Properties predicted by machine learning for materials that may not exist.

Within ML-r2SCAN meta-GGA, aluminum gallium silicide (Al2GaSi) in P4/mmm is found to have a Q_LSP (−ε′/ε″) at 633 nm of 1.7. Within ML-r2SCAN meta-GGA, intermetallic Ti6Mo5Zn in Immm is found to have a Q_LSP (−ε′/ε″) at 633 nm of 0.2. PdAl5Au6 in Cmmm was studied in ML-r2SCAN meta-GGA, where its Q_LSP (−ε′/ε″) at 633 nm equals 0.8. Within ML-r2SCAN meta-GGA, barium rhodium osmium nitride (Ba2RhOsN2) in Pmmm is found to have a Q_LSP (−ε′/ε″) at 633 nm of 0.3. Within ML-r2SCAN meta-GGA, intermetallic Ti2Nb6Pd5Rh3 in R3m is found to have a Q_LSP (−ε′/ε″) at 633 nm of 0.1. Within ML-r2SCAN meta-GGA, CaPtZnAl in R3m is found to have a Q_LSP (−ε′/ε″) at 633 nm of 1.1. Within ML-r2SCAN meta-GGA, thorium iridium iodide (Th2IrI2) in R-3m is found to have a Q_LSP (−ε′/ε″) at 633 nm of 0.0. Within ML-r2SCAN meta-GGA, intermetallic Ca2NiIrSn2 in P42/mnm is found to have a Q_LSP (−ε′/ε″) at 633 nm of 0.2. Within ML-r2SCAN meta-GGA, intermetallic BaCa2RhAg4 in R-3m is found to have a Q_LSP (−ε′/ε″) at 633 nm of 0.3. vanadium tungsten manganese boride (VW2MnB4) in C2/m was studied in ML-r2SCAN meta-GGA, where its Q_LSP (−ε′/ε″) at 633 nm equals 0.1. Within ML-r2SCAN meta-GGA, ScTi4Ni2 in Cmmm is found to have a Q_LSP (−ε′/ε″) at 633 nm of 0.1. Within ML-r2SCAN meta-GGA, AuZn6Ga2 in Immm is found to have a Q_LSP (−ε′/ε″) at 633 nm of 1.2. Sr2Mg4Mn3AlPd4 in P-4m2 was studied in ML-r2SCAN meta-GGA, where its Q_LSP (−ε′/ε″) at 633 nm equals 0.8. intermetallic LaMg9Ga3 in C2/m was studied in ML-r2SCAN meta-GGA, where its Q_LSP (−ε′/ε″) at 633 nm equals 0.9. Within ML-r2SCAN meta-GGA, intermetallic YMgCd in P-62m is found to have a Q_LSP (−ε′/ε″) at 633 nm of 0.5. Within ML-r2SCAN meta-GGA, molybdenum technetium germanide (Mo2Tc5Ge2) in P3m1 is found to have a Q_LSP (−ε′/ε″) at 633 nm of 0.0. Within ML-r2SCAN meta-GGA, intermetallic Ti2RuPt3Zn4 in P-4m2 is found to have a Q_LSP (−ε′/ε″) at 633 nm of 0.0. Within ML-r2SCAN meta-GGA, intermetallic La2RhPd2 in C2/m is found to have a Q_LSP (−ε′/ε″) at 633 nm of 0.0. intermetallic BaMg9Ir3 in C2/m was studied in ML-r2SCAN meta-GGA, where its Q_LSP (−ε′/ε″) at 633 nm equals 0.4. Within ML-r2SCAN meta-GGA, intermetallic Mn2HfAl in Fm-3m is found to have a Q_LSP (−ε′/ε″) at 633 nm of 0.2. intermetallic Y15Zn3Ni9Ag7 in Imm2 was studied in ML-r2SCAN meta-GGA, where its Q_LSP (−ε′/ε″) at 633 nm equals 0.3. Within ML-r2SCAN meta-GGA, intermetallic Ba2SrCaAu in P4/mmm is found to have a Q_LSP (−ε′/ε″) at 633 nm of 1.1. Within ML-r2SCAN meta-GGA, intermetallic AgAu6Zn2 in P-62m is found to have a Q_LSP (−ε′/ε″) at 633 nm of 2.0. Within ML-r2SCAN meta-GGA, intermetallic PdCu2Ga2 in C2/m is found to have a Q_LSP (−ε′/ε″) at 633 nm of 0.6.